Surrogate-model predictions (not simulated directly):

When Mg3Nb2Cu2IrPd4 in Cm is calculated with ML-r2SCAN, the Re εr at 633 nm wavelength is 0.0.
We ran ML-r2SCAN+rVV10 on La3Te2PdS in P321, trigonal and found that its √⟨v_F²⟩ is 2.35 ×10⁵ m/s.
When Sr3Ta4V12SnPd8 in Cm, monoclinic is calculated with ML-r2SCAN, the Re εr at 633 nm wavelength is 1.1.
When PuPdCl4F2 in R-3m, rhombohedral is calculated with ML-r2SCAN+rVV10, the SOC-corrected formation energy is -2.10 eV atom⁻¹.